Machine-learning estimates, not calculations

tetragonal SrTiO3, 1NN complex of Mo on the Sr sublattice with Cu at an interstitial site by surrogate HSE06 (remark: shallow levels aren't counted) → position of the +2/+1 level above the VBM 3.03 eV